Compound, Symmetry, System, Functional, Remark, Result
rhombohedral CaCo₂Si, #166, -, ML-PBEsol, -, ρ(300 K) 14.0 μΩ·cm
Sr(111)/corundum-type Al₂O₃(112̄0) interface, -, -, ML-r2SCAN+rVV10 with HSE06 band edges, -, Φ_Bn 2.34 eV
interface of LaGa₀.₇₅Sc₀.₂₅O₃ with LaGa₀.₅In₀.₅O₃ grown on AgNbO₃(001), -, -, an ML model of a dielectric-dependent hybrid + spin-orbit coupling, this method failed a lab check, valence band step from LaGa₀.₅In₀.₅O₃ to LaGa₀.₇₅Sc₀.₂₅O₃ 0.00 eV
rhombohedral VCu₄AsI₄, #160, -, ML-HSE06+D3, -, predicted band gap 1.34 eV
amorphous Y₀.₅₁Hf₀.₄₉O₁.₀₀₄N₀.₄₉₄, -, -, ML-r2SCAN+rVV10, a learned potential made the glass, elastic modulus (E) 128 GPa
amorphous In₉Ge₁₉As₄₇Te₂₅ (at.%), -, -, ML-r2SCAN with HSE06's shift, a learned potential made the glass; this method failed a lab check, predicted Tauc band gap 0.61 eV
Si2Tc16SnGe3, P4mm, -, ML-r2SCAN, -, predicted band gap 0.00 eV
orthorhombic Sr₂Ta₂O₇(010)/β-TeO₃(011̄2) heterojunction, -, -, ML-r2SCAN+rVV10 with HSE06 band edges, -, valence band step from TeO₃ to Sr₂Ta₂O₇ 1.99 eV
Si2(CN2)N2, Pba2, (100) surface, ML-r2SCAN+rVV10, -, ionisation energy 6.85 eV
rhombohedral Ag₃SbO₃, #167, Y replacing Ag (Y_Ag), ML-DD-RSH-CAM, further charges may be stable, transition level ε(0/+1) measured from the VBM 1.97 eV
CuZn(110) on NbN(001) (rock salt structure), -, -, ML-r2SCAN+rVV10, this method failed a lab check, ideal work of separation 1.85 J/m²
triclinic VCuGeBi₃O₁₁, #2, -, ML-r2SCAN, -, effective hole mass 3.3 mₑ
Rh, -, dilute Si dopant, ML-r2SCAN, -, enthalpy of dissolution of the solute from its elemental form -1.57 eV
triclinic K₂AsHF₆, #1, -, ML-r2SCAN, -, electron effective mass 2.8 mₑ
Ba3ZnIn4, Pmmn, (001) surface, ML-RPBE, -, RPBE-calculated adsorption energy E_ads for OH -1.21 eV
amorphous (MgO)₀.₅₁(SiO₂)₀.₃₉(TiO₂)₀.₁, -, -, ML-r2SCAN, a learned potential made the glass, energy of formation -2.96 eV/atom
triclinic Y₄AuPFe₂, #1, -, ML-r2SCAN+rVV10, -, predicted band gap 0.00 eV
amorphous (ZrO₂)₀.₆₉₃(Y₂O₃)₀.₃₀₇, -, -, ML-r2SCAN+rVV10, a learned potential made the glass, formation energy E_f -3.76 eV/atom
monoclinic Cu₃Zn(OH)₆Br₂, #4, at 300 kelvin, ML-r2SCAN, -, lattice thermal conductivity κ_l in the absence of isotopic disorder 2.66 W m-1 K-1
tetragonal In₂AlP₃, #119, Sn replacing In (Sn_In), "an ML model of the study of a defect (r2SCAN, against HSE06's band edges)", further charges may be stable, defect formation enthalpy at mid-gap E_F under the growth conditions most favourable to the defect 0.08 eV
monoclinic CsNaSb, #12, -, ML-r2SCAN, -, average linear thermal expansivity at room temperature 31.1 ppm/°C
CaCeV2O8, I-4m2, Li on Ca's site, ML-DD-RSH-CAM, further charges may be stable, transition level ε(-1/0) measured from the VBM 1.52 eV
amorphous (P₂O₅)₀.₅₄(Sc₂O₃)₀.₄₆, -, -, ML-r2SCAN, a learned potential made the glass, total dielectric constant (electronic + ionic) 8.9
trigonal K₂Na₂Sr₃CdAs₄, #156, -, ML-r2SCAN, -, shear modulus G 18.7 GPa